Throughout this document, values are a machine-learned model's estimates of what the named functional would produce, not calculations or measurements. Some random noise has been added.

In estimated r2SCAN, the relaxed separation work associated with Cr(110) on YSi(111) (CrB structure) with C at a dose of 8.5e14 cm^-2 trapped beneath the film (remark: not checked against measurements) is 2.6 J/m².
[estimated r2SCAN+rVV10] The relaxed interfacial work of separation for the Bi(0001)/B-ended aluminium diboride-type HfB2(0001) stack with a sheet density of 1.1e15 H atoms per cm² between the layers (remark: this method has passed no lab check, and failed one on pairs that react) is about 0.4 J/m².
With the estimated r2SCAN functional, the interfacial work of separation for the Mo(110)/Ga2O3(100) (β-gallia structure) stack with C at an areal density of 8.5 nm^-2 between the layers (remark: not checked against measurements) works out to 0.70 J/m2.
The estimated r2SCAN+rVV10 functional places the work of separation (relaxed, with the impurity staying on whichever surface gives the lower energy) for the Rh(001)/polar orthorhombic hafnia-type ZrO2(100) interface after the addition of O at a dose of 4.9e14 cm^-2 (remark: this method failed a lab check: a work of adhesion's change between two substrates) at 2.1 J/m².
Our estimated r2SCAN estimate of the relaxed work of separation (cost per unit area of detaching the film, with the impurity on the more favourable face) for the Ta(110)/TiN(110) (rock salt structure) stack with an amount of N equivalent to 0.55 ML between the layers (remark: not checked against measurements) is about 2.28 J/m2.
Here the relaxed film-substrate work of separation for Ni(111) bonded to VN(110) (rock salt structure) with 8.4e14 F atoms per square centimetre in between (remark: this method has passed no lab check, and failed one on pairs that react) is given by estimated r2SCAN+rVV10 as 0.2 J/m².
Note that the estimated r2SCAN relaxed separation work for the Ir(111)/rhenium diboride-type ReB2(10-10) stack with 1.0e15 S atoms per square centimetre between the layers (remark: not checked against measurements) is 1.2 J/m².
For the relaxed work of separation (impurity left on the energetically preferred surface) for the In(101)/Mo2C(111) (ζ-Fe2N structure) junction incorporating 6.1e14 Mn atoms per square centimetre (remark: this method has passed no lab check, and failed one on pairs that react), the estimated r2SCAN+rVV10 value is 3.4 J/m2.
